ML-r2SCAN predicts that ordered HfZr₁.₅Ti₀.₅Nb (space group Pbca, #61) has a formation enthalpy of 0.07 eV atom⁻¹.
ML-r²SCAN+rVV10 predicts that Zn(0001) bonded to C-terminated W₂C(110) (ζ-Fe2N type) (remark: this method failed a lab check) has an ideal work of separation of 1.76 J/m^2.
ML-r2SCAN gives BaAl₂O₄ (space group Ama2, #40) an electron effective mass of 0.46 m_e.
ML-r2SCAN predicts that a neutral S vacancy defect (VS) in Sr₂YAg₅S₆ (space group C2/m, #12) (S-rich) has a defect formation energy of 2.06 eV.
an ML model of the study of adsorption in HSE06+D4 (starting from r²SCAN+rVV10's structures) predicts that the (10-1) surface of YSb3Se6 (space group P21/m) has a ΔE_ads(CO) at the HSE06-D4 level of -0.29 eV.
ML-HSE06 predicts that Rb2InFeI4Cl4 (space group P21/m) has a predicted E_gap of 1.98 eV.
ML-r²SCAN+U gives Ni₂FeSbO₆ (space group R3, #146) (at 300 K) an isotopically pure lattice thermal conductivity of 14.0 W m⁻¹ K⁻¹.
ML-r2SCAN gives La2CuSn (space group P21/m) a predicted E_gap of 0.00 eV.